ML-r²SCAN predicts that Tl6PoO6 (#148) has an effective mass of a hole (m*h) of 1.93 m₀.
ML-r²SCAN predicts that the (110) face of In2V2O7 (#12) has a surface energy per unit area of 0.75 J m-2.